glassy Mg0.77Al0.14Ta0.09O1.205
functional: ML-r2SCAN+rVV10
remark: a learned potential made the glass
density (d): 3.85 g/cm^3